Task: estimate the ML-r²SCAN+rVV10 result for a-Hf₀.₇₇Nb₀.₁₅Bi₀.₀₈O₂.₀₃₅ (remark: a learned potential made the glass).
Answer: per-atom formation energy -3.45 eV per atom

Task: estimate the ML-r²SCAN+rVV10 result for a-S₂₂Si₃₃Te₄₅ (remark: a learned potential made the glass).
Answer: per-atom formation energy -0.18 eV per atom